Estimates, from a fitted model

For each compound: ML-estimated E_g [eV]; ML-estimated Youngs modulus [gigapascals]; ML-estimated coefficient of thermal conductivity [W m⁻¹ K⁻¹]; ML-estimated formation enthalpy [eV/atom]; ML-estimated bulk modulus [GPa]
Rb3GdI6 (No. 225): 3.45, 14.1, 0.63, -1.7, 11.6
RbMnAsS3: 2.13, 27.3, 1.11, -0.8, 21.8
In0.44Ga0.56As: 0.80, 89, 9.3, -0.34, 66
Cu2Sn0.69Si0.31S3: 1.35, 75, 1.76, -0.47, 75
MoTe2Pb3O10: 3.31, 54, 0.79, -1.4, 46.1
BeN2Zn2: 2.24, 194, 8.2, -0.44, 150
Rb0.94Cs0.06Br: 6.96, 16.3, 1.88, -2.0, 14.1
AgSbPtS3: 1.21, 43.3, 0.79, -0.33, 46.4